Estimates, from a fitted model

compound | ML-estimated electrical resistivity ρ [μΩ cm]
VBi | 137
Co3Sn2Te2 | 308
Ca2SiPd2 | 40.3
Ca3AlAs | 109
Fe3Te4 | 490
Pd3Tl2 | 50
Nd3In0.94Fe0.06O0.87 | 53
Co2OsSe4 | 222
TiAs2 | 128
Tl(CoO)2 | 127
RhMnO2 | 16.3
Bi2Zn3 (P-3m1) | 450
CePtIn3.7Zn0.3 | 42.5
Ni3Co0.8Rh0.2N | 67
Yb2Pt2In (P42/mnm) | 33.0
SmInPd (P-62m) | 82
Eu2Ga2.98Cd0.02La | 174
Au0.71Ru0.29 | 28.3
BaLi4Tb2In2Ga2 | 81
Nd4Ni4Sb | 112
ScPtB | 55
Pt2PdPb | 49.7
Nb4FeS8 | 346
Ag2Pb | 26.6